Compound & Space group & Case & Functional & Result \\
\hline
ordered In₀.₂Al₀.₈As & C222₁ & - & ML-r²SCAN+rVV10 shifted to the HSE06 gap & birefringence at a wavelength of 589 nm 0.0191 \\
Be₂V(PO₄)₂ & P3̄ & - & ML-r²SCAN+U & estimated rate of change of the minimum vertical gap with the natural logarithm of volume 0.73 eV \\
ErMg₈CuNi₃ & Pmm2 & - & ML-r2SCAN meta-GGA & Debye temp. 326 K \\
Pt₅ZnSi & P4/mmm & - & ML-r2SCAN meta-GGA & largest intraband plasma frequency 5.71 eV \\
Sr₇B₃Pd₉Pb₂ & P4/nmm & - & ML-r2SCAN meta-GGA & volume-normalized absorption cross section of a small nanosphere in water (400–700 nm) 25.9 μm²/μm³ \\
Cr₄CoSi₁₂W₃ & P4/mmm & - & ML-r2SCAN meta-GGA & resistivity scaling figure of merit ρλ for the best axis 30.7 ×10⁻¹⁶ Ω m² \\
Sr2Ca2Mg2Sb3P & P-6m2 & - & ML-r²SCAN+rVV10 and r²SCAN & maximum effective transverse piezoelectric stress constant of a clamped thin film 0.252 C m⁻² \\
Ce₃H₁₂Pd₈Pb₃Cl₁₂ & Im3̄m & - & ML-r2SCAN meta-GGA & plasmonic FOM (−Re ε/Im ε) at 633 nm 0.00 \\
Nb₂SiAgS₄ & P2/c & - & ML-r2SCAN meta-GGA & dip position in the reflection spectrum 518 nm \\
Cd₆Sn₄Po₃S₉ & P31m & - & ML-HSE06 hybrid DFT & estimated smallest same-k valence-to-conduction gap with SOC 0.59 eV \\
SrNiRhO₆ & P312 & - & ML-r²SCAN+U shifted to the HSE06 gap & optical birefringence (λ → ∞) 0.55 \\
Ba₂CaS₃ & P3̄m1 & at 300 K & ML-r²SCAN+rVV10 & median vg (heat carriers) 2.31 km s⁻¹ \\